Rough figures, taken from calculations and perturbed at random

Calculations on As_int with charge -1 in C (diamond-cubic) with approximate HSE06 (remark: The program warned of excitonic_instability at the lowest form or on the highest hop, so an electronic state may not be the lowest; At the highest saddle the closed shell isn't the lowest electronic state; If the spin changes on the way, to 2 unpaired electrons, the barrier in r2SCAN could be as low as 7.31 eV; If the spin changes on the way, to 2 unpaired electrons, the barrier in HSE06 could be as low as 7.57 eV) yield a long-range migration barrier (in all three dimensions) of 8.15 eV.
Calculations on Ta on Hf's site next to interstitial H in HfO2 [Pca21] with approximate HSE06 yield a -1/-2 ionization level above the VBM of 4.74 eV.